ML estimates for real and hypothetical materials (not calculations):

Ca3Ag2Zn4 in C2/m by ML-r²SCAN → least unscreened plasma energy over polarisations 4.51 eV
Y3Rh7P2 in Ama2 by ML-r²SCAN → least unscreened plasma energy over polarisations 2.34 eV
Y4Nb in I4/mmm by ML-r²SCAN → least unscreened plasma energy over polarisations 1.81 eV
SrCaGe2 in Pmc2_1 by ML-r²SCAN → least unscreened plasma energy over polarisations 1.80 eV
YRh2Al9 in I4_1/amd by ML-r²SCAN → least unscreened plasma energy over polarisations 2.13 eV
Sc2PdGe in P2_1/m by ML-r²SCAN → least unscreened plasma energy over polarisations 1.07 eV
KCuPaS4 in Pnma by ML-r²SCAN → least unscreened plasma energy over polarisations 0.11 eV
Y3AgAl2 in P-6m2 by ML-r²SCAN → least unscreened plasma energy over polarisations 2.28 eV
ScNi9Sn2 in P4/mmm by ML-r²SCAN → least unscreened plasma energy over polarisations 2.20 eV
Sc5Pd4Ga in P4/mmm by ML-r²SCAN → least unscreened plasma energy over polarisations 4.23 eV
Pd4Ag3Au in I4/mmm by ML-r²SCAN → least unscreened plasma energy over polarisations 5.74 eV
ZrCr5Si2 in Immm by ML-r²SCAN → least unscreened plasma energy over polarisations 2.13 eV
AgInSn in F-43m by ML-r²SCAN → least unscreened plasma energy over polarisations 6.89 eV
Pd5AuGe in P4/mmm by ML-r²SCAN → least unscreened plasma energy over polarisations 5.23 eV
IrS2 in P4_2/mnm by ML-r²SCAN → least unscreened plasma energy over polarisations 3.11 eV
Zr5Pd3Pt18Au in C2221 by ML-r²SCAN → least unscreened plasma energy over polarisations 2.30 eV
Zr14Al7Fe15Ni4 in Amm2 by ML-r²SCAN → least unscreened plasma energy over polarisations 1.45 eV
La3Cd2As6 in C2/m by ML-r²SCAN → least unscreened plasma energy over polarisations 0.46 eV
HfSi6AsPd5Au16 in P4/mmm by ML-r²SCAN → least unscreened plasma energy over polarisations 3.59 eV
TiCoFe2 in P4/mmm by ML-r²SCAN → least unscreened plasma energy over polarisations 4.34 eV
BaAg2Co3 in Cmcm by ML-r²SCAN → least unscreened plasma energy over polarisations 1.83 eV
Ge5SnTe2Se4 in Amm2 by ML-r2SCAN+rVV10 → least unscreened plasma energy over polarisations 0.90 eV
Mg2IrZn2 in C2/c by ML-r²SCAN → least unscreened plasma energy over polarisations 3.22 eV
LaLu2Ir in P4mm by ML-r²SCAN → least unscreened plasma energy over polarisations 2.50 eV